# Output of a DFT surrogate for materials that may not exist

[ML-hybrid DFT (HSE06)] YOF (R-3m), Zr on Y's site (remark: further charges may be stable): ε(0/−) − Ev = 5.99 eV
[ML-DFT (r2SCAN)] Al2SiO5 (Pnnm, no. 58): CBM effective mass = 0.47 m_0
[ML-r2SCAN with HSE06 band edges] Ag2MgSiS4 (Pmn2_1, no. 31), v_{Ag} defect, under the most favorable growth conditions for the defect (remark: further charges may be stable): formation energy with the Fermi level at midgap = -0.19 eV
[ML-hybrid DFT (HSE06)] GaFe2Ge3Ru2 (P4/mmm, no. 123): predicted band gap Eg = 0.00 eV
[ML-r2SCAN with HSE06 band edges] W5Si3/AlGaN2(000-1) interface (remark: this method failed a lab check): φBn = 1.09 eV
[ML-r2SCAN+rVV10] SrGeS2 (P21/c): predicted band gap Eg = 1.82 eV
[ML-r2SCAN+rVV10] 1L Sb2Te3 in contact with HfN(100): rigid work of separation = 1.57 J m⁻²
[ML-r2SCAN+rVV10] film of orthorhombic YSi(001) on monoclinic TiS3(001) (remark: this method failed a lab check): work per unit area to separate the interface into two free surfaces = 1.50 J m⁻²